Surrogate-model predictions

When Be on Zr's site next to a vacancy of O in monoclinic ZrO2 is calculated with estimated HSE06, the pair binding energy at total charge 0 is 2.02 eV.
When a complex of a vacancy on the Ga site and a K interstitial in zinc-blende GaP is calculated with ML-predicted HSE06, the defect-pair binding energy for v_Ga(0) + K_i(+1) → v_Ga–K_i(+1) is 0.53 eV.